Neural-network predictions for possibly hypothetical materials.

MnFe5B3 (110) (Fmmm, no. 69) was studied in ML-r2SCAN, where its work function equals 4.32 eV.
ordered Ta0.5Nb0.5C6 (R3m, no. 160) was studied in ML-r2SCAN, where its estimated band gap equals 0.00 eV.
Ti4CN3 (I4/mmm, no. 139) was studied in ML-r2SCAN, where its shear modulus equals 209 GPa.
Within ML-r2SCAN, Sc3TiRh4 (P4/mmm, no. 123) is found to have a formation energy of -0.98 eV per atom.
a cubic Ta(100) contact to monoclinic TaON(11-1) was studied in ML-r²SCAN+rVV10 with HSE06 band edges (remark: this method failed a lab check), where its electron barrier equals 0.44 eV.
a Ta5Sb4/4H-SiC(0001) Schottky contact was studied in ML-r2SCAN, where its interface energy equals 1.88 J/m².
BaYS2 (R3m, no. 160) was studied in ML-r²SCAN+rVV10, where its bulk modulus equals 68 GPa.
Within ML-r²SCAN+rVV10 with HSE06 band edges, Al3Sc(111) on ZnO(11−20) (wurtzite structure) is found to have an electron barrier of -0.28 eV.